Estimated by a model fitted to DFT

## 2H-AlN, vanadium interstitial neighboring Al-site Ti
ML-estimated HSE06 results
remark: shallow levels aren't counted
(3+/4+) defect level below the bottom of the conduction band: 4.66 eV